Values estimated by a neural network (not simulated directly)

compound, theory, remark, result
interface between Tl(0001) and CaTiO₃(001), ML-r2SCAN+rVV10, this method failed a lab check, interfacial work of separation 0.52 J/m2
amorphous Si85N12O3 at 2.220 g/cm³, ML-r2SCAN+rVV10, a learned potential made the glass, tensile modulus 112 GPa